Estimates for ideal, clean interfaces

* ruthenium aluminide (110) [Pm-3m]/sodium bifluoride (11-20) [R-3m]: surrogate r2SCAN+rVV10 (remark: this method failed a lab check: work of separation) ideal work of separation 0.49 J m-2
* ZrMo2(100) [Fd-3m]/titanium carbide (100) [Fm-3m]: surrogate r2SCAN+rVV10 ideal work of separation 3.27 J m-2
* V-terminated trivanadium silicide (111) with a tantalum(110) overlayer: surrogate r2SCAN+rVV10 (remark: this method has passed no lab check, and failed one on pairs that react) ideal work of separation 4.62 J m-2
* dinickel silicide (001) [Pnma]/Sr2PdO3(001) [Immm]: surrogate r2SCAN+rVV10 (remark: this method failed a lab check: work of separation) ideal work of separation 1.64 J m-2
* TmIn3(100) [Pm-3m]/Li2AgSb(110) [F-43m]: surrogate r2SCAN+rVV10 (remark: this method failed a lab check: work of separation) ideal work of separation 1.24 J m-2
* ruthenium dioxide (101) [P4_2/mnm]/nickel nitride (0001) [P6_322]: surrogate r2SCAN+rVV10 ideal work of separation 2.86 J m-2
* niobium monoboride (010) [Cmcm]/NbIr(110) [P4/mmm]: surrogate r2SCAN+rVV10 ideal work of separation 5.11 J m-2
* Fd-3m Bi2Ru2O7(100) on Pbca ZnAs(100): surrogate r2SCAN+rVV10 (remark: this method failed a lab check: work of separation) ideal work of separation 1 J m-2
* LaPt2(111) [Fd-3m]/palladium diantimonide (100) [Pa-3]: surrogate r2SCAN+rVV10 ideal work of separation 2.21 J m-2
* zirconium silicate (101) with an yttrium(0001) overlayer: surrogate r2SCAN+rVV10 (remark: this method failed a lab check: a work of adhesion's change between two substrates) ideal work of separation 2.2 J m-2
* Sr2ZnN2(001) [I4/mmm]/thorium dioxide (110) [Fm-3m]: surrogate r2SCAN+rVV10 ideal work of separation 1.67 J m-2
* TbHg(100) [Pm-3m]/AlInN2(010) [Pmc2_1] [wurtzite (10-10)]: surrogate r2SCAN+rVV10 (remark: this method failed a lab check: work of separation) ideal work of separation 2.77 J m-2
* silicon(111) [Fd-3m]/silver thioarsenite (11-20) [R3c]: surrogate r2SCAN+rVV10 ideal work of separation 1.84 J m-2
* Cmcm CaAg(010) on C2/m CoGe(110): surrogate r2SCAN+rVV10 ideal work of separation 2.1 J m-2
* titanium(10-11) [P6_3/mmc]/Bi2GeO5(110) [Cmc2_1]: surrogate r2SCAN+rVV10 (remark: this method failed a lab check: work of separation) ideal work of separation 4.67 J m-2
* dititanium carbide (111) [Fd-3m]/lanthanum oxyselenide (0001) [P-3m1]: surrogate r2SCAN+rVV10 (remark: this method failed a lab check: work of separation) ideal work of separation 2.17 J m-2
* Pm-3m ThTe(110) on Pm-3m MgPd(111): surrogate r2SCAN+rVV10 ideal work of separation 2.4 J m-2
* P-6m2 NbN(10-11) on Fd-3m HfW2(100): surrogate r2SCAN+rVV10 ideal work of separation 4.39 J m-2
* diniobium carbide (0001) with a zirconium(0001) overlayer: surrogate r2SCAN+rVV10 (remark: this method has passed no lab check, and failed one on pairs that react) ideal work of separation 4.47 J m-2
* lanthanum monosulfide (100) [Fm-3m]/NbRuSb(100) [F-43m]: surrogate r2SCAN+rVV10 (remark: this method failed a lab check: work of separation) ideal work of separation 1.94 J m-2
* Pd(111) on HfN(110) (rock salt structure): surrogate r2SCAN+rVV10 (remark: this method has passed no lab check, and failed one on pairs that react) ideal work of separation 4.21 J m-2
* TcP3(100) [Pnma]/CuRhO2(10-14) [R-3m]: surrogate r2SCAN+rVV10 ideal work of separation 1.98 J m-2
* zirconium trialuminide (001) [I4/mmm]/Cu3Al(021) [Pmmn]: surrogate r2SCAN+rVV10 ideal work of separation 2.91 J m-2
* Nb2B3(111) [Cmcm]/TiRu(111) [Pm-3m]: surrogate r2SCAN+rVV10 ideal work of separation 4.07 J m-2